Rough figures, taken from calculations and perturbed at random.

System: a N–C defect pair (N_Si–C_i) in c-silicon; functional: approximate HSE; charge-state transition level (0/1+) under the CBM: 0.36 eV.
The approximate HSE number for the association energy (positive = bound) for neutral defects of an Al–Ca defect pair (Al_Y–Ca_Y) in C-type yttria is 0.73 eV.
Method: approximate r²SCAN; property: 3D migration barrier; structure: Zr migration by the interstitial mechanism in Al2O3 (R-3c, corundum, charge +4) (remark: 2 of the search's elastic bands or relaxations gave no result, which could hide a lower path); value: about 3.93 eV.
Using approximate HSE06 + SOC, we find that the VBO (GaAs relative to In0.625Al0.375As0.1875P0.8125) for the junction between GaAs and In0.625Al0.375As0.1875P0.8125 on a (001) GaAs substrate is 0.53 eV.
Our approximate r²SCAN estimate of the lowest total energy found for defects 4.87 Å apart minus that of the nearest pair in the +4 charge state for an oxygen divacancy (V_O–V_O) in cubic yttria is -0.4 eV.
With approximate r2SCAN+rVV10 with HSE06 band edges, the VBO (Cs2SnCl6 relative to CdS) for Cs2SnCl6(110) (Fm-3m) deposited on CdS(110) (F-43m) is about -1.94 eV.
If approximate HSE is used for Be on Ga's site next to Be on Ga's site in wurtzite GaN (P63mc), the resulting association energy (positive = bound) for neutral defects is 0.62 eV.
Evaluating the CBO (LaSc0.75In0.25O3 relative to PbSnO3) for PbSnO3/LaSc0.75In0.25O3 on PbSnO3(001) (remark: this method failed a lab check: barrier for electrons) with approximate dielectric-dependent hybrid + SOC gives about 2.93 eV.
Based on approximate r2SCAN (VASP, unrelaxed, k points: 8, spin orbit: False), the shift in the Schottky barrier for electrons for a-Ni0.50Si0.50/Si interface model 3 with Sb_Si in plane 3 (site 1, 4 Si in the first shell) is estimated at about -0.86 eV.
Evaluating the association energy (positive = bound) for Fermi level at the valence band maximum for a pair made of a substitutional Au atom and vanadium in an interstitial position in c-silicon with approximate HSE gives about 0.60 eV.
For the association energy (positive = bound) for neutral defects of a Sr–Cu defect pair (Sr_Hf–Cu_i) in monoclinic hafnia (remark: the host may rearrange around Sr_Hf(0)), approximate HSE yields about 5.8 eV.
Here the CBO (GaGeTe relative to La2TiO5) for GaGeTe(0001) (R-3m) deposited on La2TiO5(001) (Pnma) is given by approximate r2SCAN+rVV10 with HSE06 band edges as about -2.77 eV.
Applied to a Mg–vacancy defect pair (Mg_Ga–V_Ga) in wurtzite gallium(III) nitride (P63mc) (remark: Mg_Ga–v_Ga can rearrange into a lower defect), approximate HSE gives the association energy (positive = bound) for Mg_Ga¹⁻ + V_Ga²⁻ → (Mg_Ga–V_Ga)³⁻ as -0.51 eV.
The approximate r²SCAN data give the intergranular segregation free energy for platinum in hexagonal close-packed cobalt at 800 K as about -0.11 eV.
The value we adopt for the approximate r²SCAN interfacial segregation energy relative to bulk In0.25Ga0.75As of substitutional Al on the Ga or In site at the In0.25Ga0.75As/GaAs(001) heterointerface (0.78×10¹⁴/cm²) is 0.0 eV.
Approximate HSE puts the association energy (positive = bound) for neutral defects for an Y–H defect pair (Y_La–H_i) in hexagonal lanthana at about 0.0 eV.
